ML-HSE06 hybrid DFT predicts that a chlorine vacancy in VSe$_2$Cl$_2$ (P$\bar{1}$, No. 2) (remark: further charges may be stable) has a (1-/0) level relative to the valence band maximum of 1.21 eV.

ML-HSE06 hybrid DFT gives lutetium at the platinum position in PtSiO$_4$ (P$\bar{3}$, No. 147) (remark: further charges may be stable) a (1-/0) level relative to the valence band maximum of 0.51 eV.